formula  theory  Schottky barrier Φn [eV]
Be(0001) deposited on HfGeO4(112)  ML-r2SCAN+rVV10 with HSE06 band edges  2.25